## TaBi3O7(111) (Cmcm), from the bulk band edges
ML-HSE06 results
VBM depth below vacuum: 5.98 eV

## AuCeKSe3(001) (Cmcm), from the bulk band edges
ML-HSE06 results
VBM depth below vacuum: 5.50 eV

## K8Hf2Mo6As2O29 (Cc), (001) surface, from the bulk band edges
ML-r2SCAN results
VBM depth below vacuum: 6.37 eV

## RbP3O8(02-21) (P-3), from the bulk band edges
ML-r2SCAN results
VBM depth below vacuum: 8.39 eV

## HfPu2Rb2S6(001) (C2/m), from the bulk band edges
ML-HSE06 results
VBM depth below vacuum: 2.26 eV

## CrSrO4(210) (Pnma), from the bulk band edges
ML-HSE06 results
VBM depth below vacuum: 8.82 eV

## ScSeO4(010) (Pc), from the bulk band edges
ML-HSE06 results
VBM depth below vacuum: 8.46 eV

## Bi7V8ReO32 (P1), (1-10) surface, from the bulk band edges
ML-r2SCAN results
VBM depth below vacuum: 5.29 eV

## CaFe2O4 (Cmcm), (130) surface, from the bulk band edges
ML-r2SCAN results
VBM depth below vacuum: 4.58 eV

## BaMgVF6 (Pbcn), (010) surface, from the bulk band edges
ML-r²SCAN+U results
VBM depth below vacuum: 3.51 eV

## Zn4O3Te (I-42m), (102) surface, from the bulk band edges
ML-r2SCAN results
VBM depth below vacuum: 5.54 eV

## PtPdS4(100) (P-1), from the bulk band edges
ML-HSE06 results
VBM depth below vacuum: 6.08 eV

## Zr3Y4O12(01-2) (P-1), from the bulk band edges
ML-r2SCAN results
VBM depth below vacuum: 6.57 eV

## SeS2(100) (Pmc2_1), from the bulk band edges
ML-HSE06 results
VBM depth below vacuum: 6.12 eV

## Au2CaF8(001) (P2_1/c), from the bulk band edges
ML-HSE06 results
VBM depth below vacuum: 10.48 eV

## In2O3 (Ia-3), (111) surface, from the bulk band edges
ML-r2SCAN results
VBM depth below vacuum: 6.91 eV

## CaB2C6(010) (Amm2), from the bulk band edges
ML-r2SCAN results
VBM depth below vacuum: 2.25 eV

## CsCdI3 (P4/mbm), (100) surface, from the bulk band edges
ML-r²SCAN+rVV10 results
VBM depth below vacuum: 6.19 eV

## CoCaSF(100) (P4/nmm), from the bulk band edges
ML-HSE06 results
VBM depth below vacuum: 4.28 eV

## SrCoGe2O6(021) (P-1), from the bulk band edges
ML-r²SCAN+U results
VBM depth below vacuum: 6.22 eV

## NiCaOSe(010) (Cmc2_1), from the bulk band edges
ML-HSE06 results
VBM depth below vacuum: 5.52 eV

## ZnMgS2(113) (P-4m2), from the bulk band edges
ML-HSE06 results
VBM depth below vacuum: 6.95 eV

## ReCuO4(110) (P-43m), from the bulk band edges
ML-r²SCAN+U results
VBM depth below vacuum: 6.87 eV

## YLiTeS(001) (P2_1/m), from the bulk band edges
ML-HSE06 results
VBM depth below vacuum: 4.83 eV